* Mo2N on Si(110): ML-r²SCAN interfacial energy per unit area (γ_int) 0.96 J/m^2
* Sc₃Si₅/GaN(0001) stack: ML-r²SCAN interfacial energy per unit area (γ_int) -0.23 J/m^2
* ScSi/InGaAs₂(110) stack: ML-r²SCAN interfacial energy per unit area (γ_int) -0.16 J/m^2
* Ir₂Si/ZnTe(110) stack: ML-r²SCAN interfacial energy per unit area (γ_int) 1.23 J/m^2